Surrogate-model predictions

ML-predicted HSE06 gives Cl on O's site next to Li on Zr's site in monoclinic ZrO2 in P21/c a binding energy of the complex formed via Cl_O(+1) + Li_Zr(-3) → Cl_O–Li_Zr(-2) of 2.11 eV. ML-predicted HSE06 predicts that the F monovacancy and Re at a site normally held by Ca on neighbouring sites in fluorite CaF2 has a binding energy of the pair in charge state +1 of 0.47 eV.